Surrogate-model predictions

| compound | method | remark | work of separation [J/m²] |
|---|---|---|---|
| NdPt2(110) (Fd-3m) grown on CuInS2(110) (I-42d) | surrogate r2SCAN+rVV10 | this method failed a lab check: work of separation | 2 |
| WC(10-10) (P-6m2) grown on ZrSi2(010) (Cmcm) | surrogate r2SCAN+rVV10 | - | 4 |
| HgI2(001) (P42/nmc) grown on SnO2(100) (P42/mnm) | surrogate r2SCAN+rVV10 | - | 0.2 |
| PrPt2(110) (Fd-3m) grown on Ho2O3(110) (Ia-3) | surrogate r2SCAN+rVV10 | this method failed a lab check: work of separation | 1.9 |
| LuS(100) (Fm-3m) grown on BaSnO3(100) (Pm-3m) | surrogate r2SCAN+rVV10 | this method failed a lab check: work of separation | 3.1 |
| Ta2C(0001) (P-3m1) grown on Ho(0001) (P63/mmc) | surrogate r2SCAN+rVV10 | - | 3.6 |
| Pm-3m MgAu(111) on R-3m NaYS2(0001) | surrogate r2SCAN+rVV10 | this method failed a lab check: work of separation | 0.6 |
| Pm-3m HoRh(110) on P3121 GaPO4(0001) | surrogate r2SCAN+rVV10 | this method failed a lab check: work of separation | 2.9 |
| P21/c As2Se3(010) on I-42m Cu2CdSiTe4(110) | surrogate r2SCAN+rVV10 | - | 0.4 |
| Y3TaO7(100) (C2221) grown on Cu2ZnGeS4(110) (I-42m) | surrogate r2SCAN+rVV10 | - | 0.9 |
| Sc4C3(110) (I-43d) grown on RbErS2(10-14) (R-3m) | surrogate r2SCAN+rVV10 | - | 1.3 |
| Fm-3m Li2S(111) on R-3m Bi2Te3(0001) | surrogate r2SCAN+rVV10 | - | 0.3 |
| In(110) (I4/mmm) grown on GeO2(100) (P42/mnm) | surrogate r2SCAN+rVV10 | this method failed a lab check: work of separation | 0.5 |
| Mo2GaC(0001) (P63/mmc) grown on Si(110) (Fd-3m) | surrogate r2SCAN+rVV10 | this method failed a lab check: work of separation | 4.2 |
| CoPt(001) (P4/mmm) grown on NiAs(10-10) (P63/mmc) | surrogate r2SCAN+rVV10 | - | 3.5 |
| ZrSi2(021) (Cmcm) grown on Hf2Ge(211) (I4/mcm) | surrogate r2SCAN+rVV10 | - | 3.1 |
| TaNi3(010) (Pmmn) grown on Hf(10-11) (P63/mmc) | surrogate r2SCAN+rVV10 | - | 5.4 |
| HoRh(110) (Pm-3m) grown on Ni2B(101) (I4/mcm) | surrogate r2SCAN+rVV10 | - | 3.7 |
| Ca(001) coating on MnP-type PtSi(111) | surrogate r2SCAN+rVV10 | this method has passed no lab check, and failed one on pairs that react | 2.3 |
| P4/nmm Ba2OTe(001) on R-3m Sb2Te2Se(0001) | surrogate r2SCAN+rVV10 | - | 0.3 |
| BeTe(110) (F-43m) grown on Ta2O5(100) (C2/c) | surrogate r2SCAN+rVV10 | - | 0.6 |
| Fm-3m Ir(110) on Pa-3 RuTe2(110) | surrogate r2SCAN+rVV10 | this method failed a lab check: work of separation | 3.1 |
| Rb2PtCl6(111) (Fm-3m) grown on SrGa2Te4(010) (Cccm) | surrogate r2SCAN+rVV10 | - | 0.4 |
| Mo3Ge(111) (Pm-3n) grown on CuAl(001) (C2/m) | surrogate r2SCAN+rVV10 | - | 3.7 |